{"compound": "Ir3TiMg6Hf2O18", "space_group": "Fm-3m, no. 225", "method": "ML-DFT-HSE06", "predicted bandgap [eV]": 0.34}
{"compound": "AgLu5S8", "space_group": "F-43m", "method": "ML-DD-r2SCANH with spin-orbit coupling", "predicted bandgap [eV]": 3.39}
{"compound": "Bi14Ce3Cs2Fr9Se31", "space_group": "C2/m, no. 12", "method": "ML-DFT-HSE06", "predicted bandgap [eV]": 1.80}
{"compound": "ZnRb2PH", "space_group": "P21/m, no. 11", "method": "ML-DFT-HSE06", "predicted bandgap [eV]": 2.63}
{"compound": "Cs2KCuF6", "space_group": "Fm-3m", "method": "ML-DFT-HSE06", "predicted bandgap [eV]": 4.25}
{"compound": "orthorhombic Cu8SiS6", "method": "an ML model of an optimally tuned hybrid with spin-orbit coupling", "predicted bandgap [eV]": 1.99}
{"compound": "TlUSe2F", "space_group": "R-3m", "method": "ML-HSE06+D3", "predicted bandgap [eV]": 1.95}
{"compound": "AlAuS2", "space_group": "Pc, no. 7", "method": "ML-DFT-HSE06", "predicted bandgap [eV]": 2.43}
{"compound": "Sr4NdO10As3", "space_group": "Cm, no. 8", "method": "ML-DFT-HSE06", "remark": "4f levels left out", "predicted bandgap [eV]": 4.26}
{"compound": "Nb2HoYCa4O12", "space_group": "P21/c, no. 14", "method": "ML-DFT-HSE06", "remark": "4f levels left out", "predicted bandgap [eV]": 4.92}
{"compound": "Pt2HgS3", "space_group": "R-3m, no. 166", "method": "ML-DFT-HSE06", "predicted bandgap [eV]": 1.10}
{"compound": "PdZnO3", "space_group": "P21/m, no. 11", "method": "ML-DFT-HSE06", "predicted bandgap [eV]": 2.29}
{"compound": "Zn5O4F2", "space_group": "Pmn21, no. 31", "method": "ML-DD-RSH-CAM with spin-orbit coupling", "predicted bandgap [eV]": 4.68}
{"compound": "Mo3Y2N6", "space_group": "Pbcn, no. 60", "method": "ML-DFT-HSE06", "predicted bandgap [eV]": 0.69}
{"compound": "InRbSe2", "space_group": "P-1, no. 2", "method": "ML-DFT-HSE06", "predicted bandgap [eV]": 2.62}
{"compound": "SnTe3O8", "space_group": "Ia-3", "method": "ML-GW (G₀W₀@HSE06)", "predicted bandgap [eV]": 5.67}